Surrogate-model predictions for known or invented materials (not simulated directly)

[ML-r²SCAN+rVV10] SrMgSbF (001) surface (#129): surface energy = 0.73 J/m2
[ML-DFT (r2SCAN)] Zn4Ga3B3O13 (P-43n): electronic permittivity = 3.23
[ML-DFT (r2SCAN)] La2Sn5 on Cd2SeTe(110): interface energy = -0.41 J/m²
[ML-DFT (r2SCAN)] Sr₁₂Ca₄ScSn₂ (#17): plasma frequency = 1.21 eV